crystal  space group  method  result
strontium disilicide  I41/amd  ML-r2SCAN  imaginary part of the interband dielectric function at 0.75 eV 39.3
HfZr27Te26  Amm2  ML-r2SCAN  ρ0λ along the best axis 34.7 ×10⁻¹⁶ Ω m²
RhAl2Ge4  I4/mmm  ML-r2SCAN  E_coh per atom 4.04 eV atom⁻¹
RuPt2Mg5  P6/mmm  ML-r2SCAN  ρ0λ along the best axis 14.1 ×10⁻¹⁶ Ω m²